the Cu<sub>6</sub>La<sub>2</sub>P<sub>5</sub> (103) surface (space group I4/mmm) was studied in ML-r²SCAN+rVV10, where its surface energy equals 0.94 J/m². the HgCa<sub>3</sub> (100) surface (space group Pnma) was studied in ML-r²SCAN+rVV10, where its surface energy equals 0.65 J/m². Within ML-r2SCAN meta-GGA, the SnNpCl<sub>6</sub> (11-20) surface (space group R-3) is found to have a surface energy of 0.09 J/m². the Pd<sub>14</sub>FeV (100) surface (space group P4/mmm) was studied in ML-r2SCAN meta-GGA, where its surface energy equals 1.84 J/m².